Estimated by a model fitted to DFT

Fm-3m Co(110) on R-3m GeSb2Te4(0001) by ML-estimated r2SCAN+rVV10 (remark: this method failed a lab check: work of separation) -> interface separation energy 1.7 J/m²